Task: estimate the ML-HSE06 result for a-Ga0.54Mg0.39La0.07O1.305 (remark: a learned potential made the glass).
Answer: estimated gap with tail states 4.39 eV

Q: What does ML-r2SCAN give for Ca2V3Cu9As7 [P-6]?
A: The plasma energy ħω_p is 1.13 eV.

Q: What does ML-r2SCAN+rVV10 give for monoclinic copper stannate [P2_1, monoclinic]?
A: The enthalpy of formation is -1.40 eV atom⁻¹.

Task: estimate the ML-r2SCAN and r2SCAN+rVV10 result for orthorhombic Ba2InTlS5 [Cmc2_1, orthorhombic].
Answer: electronic part of the relative permittivity (ε_el) 6.18

Q: What does ML-r2SCAN+rVV10 give for a-Ta0.87Nb0.13O2.5 (remark: a learned potential made the glass)?
A: The per-atom formation energy is -3.01 eV atom⁻¹.

Q: What does ML-r2SCAN+rVV10 give for C6H5FN2O2 [P21]?
A: The electron effective mass is 6.4 m_e.

Q: What does ML-r2SCAN with HSE06 band edges give for Te vacancy in La2Te2S [Cmc21] (in the growth that favours it most) (remark: further charges may be stable)?
A: The E_form (E_F at midgap) is 0.38 eV.

Q: What does ML-r2SCAN+D3 give for amorphous Sb39Se56Te5 (remark: a learned potential made the glass)?
A: The ΔE_form is -0.18 eV atom⁻¹.

Q: What does ML-r2SCAN give for hexagonal Ti5AuAl3 [P6_3/mcm, hexagonal]?
A: The enthalpy of formation is -0.41 eV atom⁻¹.

Q: What does ML-r2SCAN give for the (100) surface of BaSi3Pd6Cl [P4mm]?
A: The WF is 4.05 eV.

Task: estimate the ML-r2SCAN with HSE06 band edges result for PdGa5 on AlSb(001) (remark: this method failed a lab check).
Answer: n-type Schottky barrier 0.99 eV

Task: estimate the ML-r2SCAN result for a-HfO2 with a WCo metal gate (remark: a learned potential made the glass).
Answer: rigid work of separation 2.81 J/m^2

Q: What does ML-r2SCAN give for Heusler ThAu2In?
A: The bulk modulus is 110 GPa.

Task: estimate the ML model of a dielectric-dependent hybrid + spin-orbit coupling result for β-Al1.25Ga0.75O3/β-Ga2O3 on β-Al0.5Ga1.5O3(−201) (remark: this method failed a lab check).
Answer: conduction band offset of β-Ga2O3 with respect to β-Al1.25Ga0.75O3 -1.07 eV

Q: What does ML-r2SCAN give for triclinic Sr4Eu2Y2Mg3NiTa4O24 [P-1, triclinic] (remark: without LO-TO splitting)?
A: The highest optical phonon frequency at Γ is 808 1/cm.

Q: What does ML-r2SCAN give for amorphous Te93Ta7 oxynitride with 22% N (remark: a learned potential made the glass)?
A: The estimated gap with tail states is 1.96 eV.

Q: What does ML-r2SCAN give for KNa2Pb3Mg3Ir3Se12 [Imma] (remark: without LO-TO splitting)?
A: The highest optical phonon frequency at Γ is 277 1/cm.

Task: estimate the ML-r2SCAN+rVV10 result for cubic CsSn [Fm-3m, cubic] (remark: without LO-TO splitting).
Answer: highest optical phonon frequency at Γ 152 1/cm

Task: estimate the ML-r2SCAN result for hexagonal NaPt3B [P6/mmm, hexagonal].
Answer: plasma energy ħω_p 5.36 eV

Task: estimate the ML-r2SCAN with HSE06 band edges result for the HfIr3/3C-SiC(100) interface (remark: this method failed a lab check).
Answer: n-type Schottky barrier 0.64 eV

Q: What does ML-HSE06 give for tetragonal sodium hydroxide [P4/nmm, tetragonal]?
A: The estimated VBM–CBM gap is 5.27 eV.

Task: estimate the ML-r2SCAN result for hexagonal Bi(BF4)3 [P6_3/m, hexagonal].
Answer: average linear thermal expansivity at T = 300 K 23.8 ppm/°C

Task: estimate the ML-r2SCAN result for tetragonal LiBiTe2 [I4_1/amd, tetragonal].
Answer: estimated VBM–CBM gap 0.76 eV

Task: estimate the ML-r2SCAN result for the Sr impurity in Pd at T = 900 K.
Answer: free energy of solute segregation to grain boundaries -0.99 eV